About these data: all values are estimated by a machine-learned model of the named method and are neither calculated nor measured. Some random noise has been added.

For the separation energy per unit area (after relaxation, impurity kept on the side that minimizes the energy) of Co(0001) on monoclinic tungsten trioxide-type WO3(001) with C at an areal density of 5.5 nm^-2 between them (remark: not checked against measurements), estimated r2SCAN yields 0.50 J/m2.
Turning to the Pd(111)/monoclinic tungsten trioxide-type WO3(010) interface with 5.4 atoms of B per square nanometre (remark: this method failed a lab check: a work of adhesion's change between two substrates), the estimated r2SCAN+rVV10 relaxed work of adhesion amounts to about 1.3 J/m².
According to estimated r2SCAN+rVV10, the relaxed separation energy per unit area for a film of Ga(010) on fluorite-type NiSi2(110) with O at 5.9 atoms per nm² at the interface (remark: this method has passed no lab check, and failed one on pairs that react) equals 1.47 J/m².
The estimated r2SCAN+rVV10 number for the interfacial work of separation (both surfaces relaxed, impurity retained by the one that binds it more strongly) of the interface between CuAu(101) and rock salt-type LiF(001) containing an amount of Zr equivalent to 0.42 ML (remark: this method failed a lab check: a work of adhesion's change between two substrates) is 1.0 J/m2.
[estimated r2SCAN] The relaxed work of adhesion for an overlayer of Al3Sc(111) on Zr-ended ZrB2(0001) (aluminium diboride structure) with H at an areal density of 12.4 nm^-2 at the buried interface (remark: not checked against measurements) is about 1.5 J/m2.
Next is the Cr(110)/ZrO2(111) (baddeleyite structure) boundary decorated with N at 2.0 atoms per nm² (remark: this method failed a lab check: a work of adhesion's change between two substrates), where estimated r2SCAN+rVV10 puts the relaxed film-substrate work of separation at 1.35 J/m².
Going by estimated r2SCAN, the interfacial work of separation for an overlayer of Ir(001) on β-gallia-type Ga2O3(100) with 12.8 atoms of O per square nanometre at the buried interface (remark: not checked against measurements) should be about 0.05 J/m2.
Modelling the Cu(111)/baddeleyite-type HfO2(111) interface with 8.2 Si atoms per square nanometre (remark: not checked against measurements) with estimated r2SCAN, one finds that the relaxed film-substrate work of separation is 0.49 J/m².
Density functional theory with estimated r2SCAN+rVV10 puts the work of separation after relaxation for a film of W(110) on NbC(110) (rock salt structure) with F at 11.8 atoms per nm² at the interface (remark: this method has passed no lab check, and failed one on pairs that react) at 1.73 J/m².
For the work of separation for the Sb(0001)/GaN(11-20) (wurtzite structure) interface with 7.9e14 atoms/cm² of S (remark: not checked against measurements), the estimated r2SCAN value is about 0.0 J/m2.
System: the interface between Pd(001) and tetragonal zirconia-type ZrO2(101) containing 5.5 atoms of Si per square nanometre (remark: not checked against measurements); functional: estimated r2SCAN; relaxed separation work (lower of the values for leaving the impurity on the film or on the substrate): 0.56 J/m².
[estimated r2SCAN] The relaxed film-substrate work of separation for the CuPd(110)/fluorite-type PbF2(111) junction incorporating S at 3/4 monolayer coverage (remark: not checked against measurements) is 0.1 J/m2.
In estimated r2SCAN, the work of adhesion (energy per area to part the interface into relaxed surfaces, leaving the impurity where the energy is lower) associated with an interface holding 9.4 atoms/nm² of N between Cu(111) and LaGaO3(100) (orthorhombic perovskite structure) (remark: not checked against measurements) is 0.1 J/m².
System: an interface holding 7.0 atoms/nm² of C between W(110) and δ-MoN-type MoN(10-11) (remark: this method has passed no lab check, and failed one on pairs that react); functional: estimated r2SCAN+rVV10; relaxed adhesion energy (work per area to split the interface, minimized over which surface keeps the impurity): 3.6 J/m2.
The relaxed work of separation (impurity left on the energetically preferred surface) obtained with estimated r2SCAN for the NiAl(110)/Ta-ended Ta2B(001) (CuAl2 structure) stack with a sheet density of 8.2e14 Mn atoms per cm² between the layers (remark: not checked against measurements) is about 3.1 J/m².
